Estimates, from a fitted model

For each compound: ML-estimated thermal conductivity k [W/(m K)]; ML-estimated formation enthalpy [eV/atom]; ML-estimated bulk modulus [GPa]; ML-estimated Debye temperature [kelvins]; ML-estimated atomic volume [Å³ per atom]
Bi3 Br1 Ce5, 0.96, -1.18, 54, 163, 31
Ag1 K1 S1, 1.07, -0.79, 32.6, 224, 24
CeLi0.25Mg1.75Ag, 15.0, -0.20, 43.9, 221, 25
Ca1.008Mg0.984Fe0.005Ti0.0002Mn0.0028C2O6, 5.7, -2.39, 98, 581, 10.6
Cd2 S4 Sn1, 1.44, -0.66, 48.6, 225, 23
Br6 Na2 Zr1, 0.77, -1.76, 13.0, 147, 31
As4 Co3 O14 Rb2, 2.32, -1.59, 47.5, 330, 14.6
Te0.4PbSe0.6, 1.33, -0.44, 47.2, 169, 30
Cr4 Na4 S11 (Pbam), 1.67, -0.92, 34.7, 291, 19.9
Al1 In1 La1 P3, 2.15, -0.90, 71, 331, 23
Mg2 Sn1 Te4, 1.12, -0.67, 27.3, 183, 32
antimony sulfochloride (SbSCl), 1.24, -0.62, 24.3, 186, 25
Mo1 O7 S1 Zn2, 1.83, -1.77, 41.1, 317, 13.8
K5 O4 Tl1, 1.80, -1.33, 37.5, 246, 21
KLu0.4Dy0.6W2O8, 2.70, -2.69, 110, 307, 13.2
lithium chlorate (LiClO3), 1.71, -0.78, 27.4, 352, 12.7
Yb2Pd12Si7, 12.7, -0.79, 157, 272, 15.1
Sr2SnO3Cl2, 2.29, -2.64, 61, 304, 18.4
Ag3 Al1 In2 O6, 5.1, -1.56, 148, 338, 13.4
Cu8 Ge1 Te6, 1.12, -0.14, 57, 211, 22
Li1 Na3 O2, 5.9, -1.57, 56, 546, 12.6
Bi2 Br3 F6 K3, 0.65, -2.23, 28.8, 189, 22
Al1 Ba3 Sb3 (P21/c), 0.87, -1.05, 30.6, 181, 38
RbIn5S7.2Se0.8, 1.30, -0.87, 35.9, 206, 25